{"formula": "a-Si0.157C0.771N0.072:H (17 at.% H, ρ = 2.253 g/cm³)", "xc": "ML-r2SCAN+rVV10", "remark": "a learned potential made the glass", "Young modulus [GPa]": 186}
{"formula": "Rh(001) coating on corundum-type In2O3(11−20)", "xc": "ML-r2SCAN+rVV10", "remark": "this method failed a lab check", "work of separation [J m-2]": 2.14}
{"formula": "Sc4Y6Sr9Si2Ge6", "sg": "C2", "xc": "ML-r2SCAN", "free-carrier plasma frequency [eV]": 1.11}
{"formula": "Ge(111)–CrB interface", "xc": "ML-r2SCAN", "interface energy per unit area [J m-2]": 1.95}